Output of a DFT surrogate for possibly hypothetical materials (not first-principles results)

Formula; Space group; Theory; Volume [Å³/atom]
K7RbGa8Se8S8; P1; ML-HSEsol; 26.8
AuTiSc2O; P4/mmm, #123; ML-r2SCAN; 15.5
Ba3GaSiH2C12; P-3m1; ML-r2SCAN+rVV10; 14.2
Au9Ni2La3; Immm, #71; ML-r2SCAN; 20.4